Surrogate-model predictions

Task: estimate the ML-estimated r2SCAN+rVV10 result for Ccce AuSn4(010) on P63/mmc Hf2S(10-12).
Answer: work of separation 2.58 J/m²

Q: What does ML-estimated r2SCAN+rVV10 give for a ScAl3(110)/MgAu(111) stack?
A: The work of separation is 2.47 J/m².

Task: estimate the ML-estimated r2SCAN+rVV10 result for a Ti3SiC2(0001)/monoclinic HfZrO4(001) [ferroelectric hafnia (100)] stack (remark: this method failed a lab check: work of separation).
Answer: work of separation 3.27 J/m²

Q: What does ML-estimated r2SCAN+rVV10 give for P63/mmc Pt2Si3(0001) on R-3m SrSn2As2(0001)?
A: The work of separation is 1.06 J/m².

Q: What does ML-estimated r2SCAN+rVV10 give for a CoPt(100)/HfB12(110) stack?
A: The work of separation is 4.88 J/m².

Q: What does ML-estimated r2SCAN+rVV10 give for a hexagonal MoTe2(0001)/InS(010) stack?
A: The work of separation is 0.29 J/m².

Q: What does ML-estimated r2SCAN+rVV10 give for Li(110) on Ti-ended TiB2(0001) (aluminium diboride structure) (remark: this method has passed no lab check, and failed one on pairs that react)?
A: The work of separation is 2.23 J/m².

Q: What does ML-estimated r2SCAN+rVV10 give for a SrV2O6(100)/NdCuS2(001) stack?
A: The work of separation is 0.73 J/m².

Q: What does ML-estimated r2SCAN+rVV10 give for I4/mcm Ta2Si(211) on Pm-3m TbHg(111)?
A: The work of separation is 2.95 J/m².

Task: estimate the ML-estimated r2SCAN+rVV10 result for a Mg3NF3(100)/Sc2Si2O7(010) stack.
Answer: work of separation 1.53 J/m²

Task: estimate the ML-estimated r2SCAN+rVV10 result for a Be(0001) coating on B-ended MoB2(0001) (remark: this method has passed no lab check, and failed one on pairs that react).
Answer: work of separation 2.92 J/m²

Q: What does ML-estimated r2SCAN+rVV10 give for a Sb(0001)/Pt2B(10-10) stack?
A: The work of separation is 1.24 J/m².

Q: What does ML-estimated r2SCAN+rVV10 give for a Pa(101)/trigonal Pr2O3(0001) stack (remark: this method failed a lab check: work of separation)?
A: The work of separation is 2.44 J/m².

Task: estimate the ML-estimated r2SCAN+rVV10 result for a MgAg(100)/cubic TaN(100) stack.
Answer: work of separation 1.32 J/m²

Q: What does ML-estimated r2SCAN+rVV10 give for a Cr(100)/Ac2O3(01-11) stack (remark: this method failed a lab check: work of separation)?
A: The work of separation is 1.01 J/m².

Q: What does ML-estimated r2SCAN+rVV10 give for a KCl(110)/Sr3V2O8(01-12) stack?
A: The work of separation is 0.46 J/m².

Q: What does ML-estimated r2SCAN+rVV10 give for a Re(10-10)/Zr3Te(100) stack?
A: The work of separation is 3.69 J/m².

Q: What does ML-estimated r2SCAN+rVV10 give for a Zr2InN(10-10)/KSmS2(10-14) stack (remark: this method failed a lab check: work of separation)?
A: The work of separation is 0.7 J/m².

Q: What does ML-estimated r2SCAN+rVV10 give for a Tl(0001) coating on YSi(010) (remark: this method has passed no lab check, and failed one on pairs that react)?
A: The work of separation is 1.3 J/m².

Task: estimate the ML-estimated r2SCAN+rVV10 result for a NbPd3(112)/ThN(100) stack.
Answer: work of separation 2.72 J/m²

Task: estimate the ML-estimated r2SCAN+rVV10 result for Fd-3m YRh2(100) on Pm-3m YAg(110).
Answer: work of separation 3.19 J/m²

Q: What does ML-estimated r2SCAN+rVV10 give for a Sc2C(0001)/CuInSe2(101) stack (remark: this method failed a lab check: work of separation)?
A: The work of separation is 2.45 J/m².

Task: estimate the ML-estimated r2SCAN+rVV10 result for a TiN(001) coating on NbB(111) (remark: this method has passed no lab check, and failed one on pairs that react).
Answer: work of separation 2.48 J/m²

Q: What does ML-estimated r2SCAN+rVV10 give for a FeSi(100)/RbIO3(11-20) stack?
A: The work of separation is 1.22 J/m².

Q: What does ML-estimated r2SCAN+rVV10 give for an AlAs(110)/BaCu2O2(100) stack?
A: The work of separation is 0.67 J/m².

Q: What does ML-estimated r2SCAN+rVV10 give for a ThTe(111)/NbSi2(10-10) stack?
A: The work of separation is 2.97 J/m².

Task: estimate the ML-estimated r2SCAN+rVV10 result for a MnIr(112)/Na2PtO2(011) stack (remark: this method failed a lab check: work of separation).
Answer: work of separation 1.4 J/m²

Task: estimate the ML-estimated r2SCAN+rVV10 result for a V3Sb(110)/Co2AlSi2(0001) stack.
Answer: work of separation 4.94 J/m²

Task: estimate the ML-estimated r2SCAN+rVV10 result for P63/mmc RhTe(10-11) on P-1 Bi4O7(100) (remark: this method failed a lab check: work of separation).
Answer: work of separation 1.34 J/m²

Task: estimate the ML-estimated r2SCAN+rVV10 result for a La(111) coating on Ta2O5(100) (remark: this method failed a lab check: a work of adhesion's change between two substrates).
Answer: work of separation 1.7 J/m²

Q: What does ML-estimated r2SCAN+rVV10 give for a CoGa3(111)/VB(010) stack?
A: The work of separation is 3.69 J/m².

Task: estimate the ML-estimated r2SCAN+rVV10 result for P63/m Ti3Se4(10-10) on Pbcm TlF(100) (remark: this method failed a lab check: work of separation).
Answer: work of separation 0.8 J/m²